ML-r2SCAN+rVV10 predicts that cubic C2CoLa6Tl2 (P-43m, #215) has a cohesive energy including spin-orbit coupling of 4.8 eV/atom.

ML-DFT-r2SCAN gives monoclinic Ag2F6GaLi (P21/c, #14) an electron effective mass along [001] of 0.5 m_e.

ML-DFT-r2SCAN predicts that monoclinic Ca2O3Zr (Pm, #6) (temperature: 300 K) has a frequency below which phonons contribute 50% of κL of 98 1/cm.

ML-r2SCAN and r2SCAN+rVV10 predicts that rhombohedral InKSe2 (R-3m, #166) has a highest longitudinal-optic (LO) polar mode frequency of 213 1/cm.

ML-DFT-r2SCAN predicts that Na2MgZnSe4O12 (I41/a) has a 11 component of the elastic stiffness tensor in Voigt notation of 80 GPa.

ML-r2SCAN+U gives triclinic CoGeMn2O11W2 (P-1, #2) an energy advantage of parallel spin alignment over the best alternative arrangement of -8 meV per magnetic atom.

ML-r2SCAN+rVV10 shifted to the HSE06 gap gives orthorhombic S2SeY2 (Ibam, #72) a refractive index at 589 nm of 2.7.

ML-DFT-r2SCAN gives Sr4Cd6Pt3Rh8 (Fmmm) a ρλ product along the best axis of 17 ×10⁻¹⁶ Ω m².